monoclinic Ra$_{3}$TiTa$_{4}$O$_{15}$ (space group Pc, monoclinic); ML-DFT-r2SCAN; vibrational free energy at 100 K 58 meV/atom
monoclinic MnNb$_{3}$O$_{8}$ (space group Cm, monoclinic); ML-r2SCAN+U; Debye temperature 452 K
orthorhombic FeIrAlB$_{2}$ (space group Amm2, orthorhombic); ML-DFT-r2SCAN; v$_{m}$ 4.0 km s⁻¹
monoclinic CrN$_{2}$ (space group C2/m, monoclinic), (100) surface; ML-DFT-r2SCAN; directionally averaged tensile surface stress 1.2 N/m
Ba6AuN (space group P-31m); ML-r2SCAN+rVV10; E$_{coh}$ (SOC) 3.1 eV atom⁻¹
Sc2CuPd4In (space group R-3m); ML-DFT-r2SCAN; product of resistivity and electron mean free path along the most favourable axis 10 ×10⁻¹⁶ Ω m²
monoclinic YCuTeSe (space group P2$_{1}$/c, monoclinic); ML-r2SCAN+rVV10 and r2SCAN; electron polaron effective mass 0.40 mₑ
orthorhombic Rb$_{2}$LiTcF$_{6}$ (space group Pca2$_{1}$, orthorhombic); ML-r2SCAN+U; m$_{h}$* along c 33 mₑ
ZnFeTi(SbO4)3 (space group R3c); ML-r2SCAN+U; highest phonon frequency ω$_{max}$ 832 1/cm
Fe5Si3 on Si(111), with segregated In; ML-r2SCAN with HSE06 band edges (remark: this method failed a lab check); p-type Schottky barrier 0.6 eV
triclinic CoAs$_{2}$Ru$_{2}$O$_{10}$ (space group P-1, triclinic); ML-r2SCAN+U; universal elastic anisotropy index 0.7
Na2Cu3Mg (space group P63/mmc); ML-DFT-r2SCAN; smallest eigenvalue of the unscreened plasma frequency tensor 4.8 eV
orthorhombic LaLuZn$_{2}$GeTe$_{2}$ (space group Fddd, orthorhombic); ML-DFT-r2SCAN; interband ε$_{2}$ averaged over 800–2500 nm 12
monoclinic Rb$_{3}$LaCe$_{2}$Te$_{6}$ (space group C2/m, monoclinic); ML-r2SCAN+rVV10; mean atomic volume 40 Å^3/atom
tetragonal LaMg$_{3}$GaW$_{3}$S$_{2}$O$_{13}$ (space group P4/nmm, tetragonal); ML-DFT-HSE06; estimated direct gap E$_{g}$^dir 3.0 eV
monoclinic Gd$_{2}$CuO$_{4}$ (space group C2/m, monoclinic), (001) surface; ML-DFT-r2SCAN; estimated energy gap at the surface 0.9 eV